A fitted model's guesses.

Task: estimate the ML-r2SCAN+rVV10 result for the (10-2) surface of ZnP4O11 (P-1).
Answer: ionisation energy 8.41 eV

Q: What does ML-DFT-r2SCAN give for the (111) facet of cubic gadolinium orthoaluminate (GdAlO3) (#206)?
A: The ionisation energy is 6.27 eV.

Q: What does ML-r2SCAN+rVV10 give for a rhombohedral thallium barium sulfide Tl2BaS4(0001) slab (#166)?
A: The ionisation energy is 5.98 eV.

Q: What does ML-r2SCAN+U give for a tetragonal cerium zinc vanadium oxide CeZnV2O8(100) slab (#119)?
A: The ionisation energy is 7.92 eV.

Task: estimate the ML-r2SCAN+rVV10 result for an orthorhombic thallium palladium sulfide Tl2Pd3S4(001) slab (#70).
Answer: ionisation energy 4.78 eV

Task: estimate the ML-DFT-r2SCAN result for a rhombohedral Y2SeO2(01-18) slab (#166).
Answer: ionisation energy 4.85 eV

Task: estimate the ML-DFT-r2SCAN result for a monoclinic Hf15Zr3GeO38(010) slab (#9).
Answer: ionisation energy 7.25 eV

Q: What does ML-DFT-r2SCAN give for the (10-2) facet of monoclinic CaVO2(PO4) (#14)?
A: The ionisation energy is 7.44 eV.

Task: estimate the ML-DFT-r2SCAN result for an orthorhombic potassium lutetium chromium oxide KLuCr2O8(010) slab (#60).
Answer: ionisation energy 6.88 eV

Q: What does ML-DFT-r2SCAN give for a cubic Cs2Rb3Sb5O15(110) slab (#216)?
A: The ionisation energy is 5.02 eV.

Task: estimate the ML-DFT-r2SCAN result for the (100) surface of BiVO4 (I-4).
Answer: ionisation energy 7.88 eV

Q: What does ML-r2SCAN+rVV10 give for a tetragonal ZnGa2SiP4(102) slab (#121)?
A: The ionisation energy is 5.63 eV.

Q: What does ML-DFT-r2SCAN give for a triclinic Cs2GeSnMo2O8(AsO4)2(001) slab (#2)?
A: The ionisation energy is 6.03 eV.

Q: What does ML-DFT-r2SCAN give for a rhombohedral zinc beryllium hafnium oxide ZnBeHfO4(11-23) slab (#148)?
A: The ionisation energy is 6.49 eV.

Task: estimate the ML-r2SCAN+U+rVV10 result for the (011) facet of triclinic magnesium metagermanate (MgGeO3) (#2).
Answer: ionisation energy 7.54 eV

Q: What does ML-r2SCAN+rVV10 give for an orthorhombic cesium sodium calcium iodide CsNaCaI4(101) slab (#62)?
A: The ionisation energy is 5.83 eV.